Output of a DFT surrogate for real and hypothetical materials.

ML-r2SCAN with HSE06 band edges gives substitutional fluorine on the tellurium site in ZrTe2O8 in C2/c (defect formation energy minimized over growth conditions) (remark: further charges may be stable) a defect formation energy at mid-gap of 6.76 eV.

ML-r2SCAN with HSE06 band edges predicts that substitutional cobalt on the indium site in InVO4 in P2/c (defect formation energy minimized over growth conditions) (remark: further charges may be stable) has a defect formation energy at mid-gap of 0.98 eV.

ML-r2SCAN with HSE06 band edges predicts that substitutional antimony on the tin site in Mg2SnGeP4 in I-4 (defect formation energy minimized over growth conditions) (remark: further charges may be stable) has a defect formation energy at mid-gap of 1.06 eV.

ML-r2SCAN+rVV10 with HSE06 band edges predicts that a vacancy on the copper sublattice in AgCuMgSiTe4 in I-4 (defect formation energy minimized over growth conditions) (remark: further charges may be stable) has a defect formation energy at mid-gap of -0.14 eV.

ML-r2SCAN+rVV10 with HSE06 band edges gives a vacancy on the zirconium sublattice in Ba2ZrSb4S10 in P42/mbc (defect formation energy minimized over growth conditions) (remark: further charges may be stable) a defect formation energy at mid-gap of 1.16 eV.

ML-r2SCAN with HSE06 band edges gives Cd on Ba's site in BaCd2O2 in I41/amd (in the growth that favours it most) (remark: further charges may be stable) a defect formation energy at mid-gap of 0.82 eV.

ML-r2SCAN with HSE06 band edges predicts that substitutional arsenic on the sulfur site in Ca2SiS4 in Pnma (defect formation energy minimized over growth conditions) (remark: further charges may be stable) has a defect formation energy at mid-gap of 1.73 eV.

ML-r2SCAN with HSE06 band edges predicts that substitutional tungsten on the oxygen site in Be5O3S2 in I-4m2 (defect formation energy minimized over growth conditions) (remark: further charges may be stable) has a defect formation energy at mid-gap of 6.16 eV.

an ML model of the study of a defect (r2SCAN, against HSE06's band edges, with one trapped carrier's self-interaction removed) predicts that substitutional tin on the tellurium site in Er2ZnTe4 in Pnma (remark: further charges may be stable) has a mid-gap defect formation energy in the most favourable chemical-potential limit of 2.47 eV.

ML-r2SCAN with HSE06 band edges predicts that P on Mg's site in MgP2O6 in C2/m (in the growth that favours it most) (remark: further charges may be stable) has a defect formation energy at mid-gap of 2.94 eV.

ML-r2SCAN with HSE06 band edges gives substitutional bismuth on the cadmium site in CdSiAsP in Cc (defect formation energy minimized over growth conditions) (remark: further charges may be stable) a defect formation energy at mid-gap of 1.32 eV.

an ML model of the study of a defect (r2SCAN, against HSE06's band edges) predicts that substitutional chlorine on the oxygen site in BiRhWO6 in P3 (remark: further charges may be stable) has a mid-gap defect formation energy in the most favourable chemical-potential limit of 1.98 eV.

ML-r2SCAN with HSE06 band edges gives substitutional fluorine on the oxygen site in Sc5O2NS4 in C2/m (defect formation energy minimized over growth conditions) (remark: further charges may be stable) a defect formation energy at mid-gap of -0.63 eV.

ML-r2SCAN+rVV10 with HSE06 band edges predicts that substitutional fluorine on the tellurium site in MgZnTeSe in R3m (defect formation energy minimized over growth conditions) (remark: further charges may be stable) has a defect formation energy at mid-gap of 1.94 eV.

an ML model of the study of a defect (r2SCAN, against HSE06's band edges) gives interstitial H in Ga4SiO8 in C2/m (remark: further charges may be stable) a mid-gap defect formation energy in the most favourable chemical-potential limit of 0.26 eV.

ML-r2SCAN with HSE06 band edges gives Mg vacancy in Mg4SiN4 in P21/c (in the growth that favours it most) (remark: further charges may be stable) a defect formation energy at mid-gap of 3.25 eV.

ML-r2SCAN+rVV10 with HSE06 band edges predicts that sulfur on the zinc site in Be2Zn6PoS7 in Pmn21 (defect formation energy minimized over growth conditions) (remark: further charges may be stable) has a defect formation energy at mid-gap of 3.05 eV.

an ML model of the study of a defect (r2SCAN, against HSE06's band edges) gives interstitial zinc in In7Sb3O18 in P1 (remark: further charges may be stable) a mid-gap defect formation energy in the most favourable chemical-potential limit of -1.03 eV.

ML-r2SCAN with HSE06 band edges predicts that substitutional selenium on the fluorine site in BaF2 in Fm-3m (defect formation energy minimized over growth conditions) (remark: further charges may be stable) has a defect formation energy at mid-gap of 3.25 eV.

an ML model of the study of a defect (r2SCAN+rVV10, against HSE06's band edges) predicts that interstitial Cu in PbBr2 in P-3m1 (remark: further charges may be stable) has a mid-gap defect formation energy in the most favourable chemical-potential limit of 0.71 eV.

ML-r2SCAN with HSE06 band edges predicts that substitutional sodium on the strontium site in SrWO4 in P4/nbm (defect formation energy minimized over growth conditions) (remark: further charges may be stable) has a defect formation energy at mid-gap of 0.49 eV.

ML-r2SCAN+rVV10 with HSE06 band edges predicts that substitutional fluorine on the tellurium site in Mg3TeSe2 in Immm (defect formation energy minimized over growth conditions) (remark: further charges may be stable) has a defect formation energy at mid-gap of 0.64 eV.

ML-r2SCAN with HSE06 band edges predicts that a vacancy on the tellurium sublattice in ZnInPTe in R3m (defect formation energy minimized over growth conditions) (remark: further charges may be stable) has a defect formation energy at mid-gap of 1.54 eV.

ML-r2SCAN+rVV10 with HSE06 band edges predicts that I on Te's site in BaTe3 in P-421m (in the growth that favours it most) (remark: further charges may be stable) has a defect formation energy at mid-gap of 0.87 eV.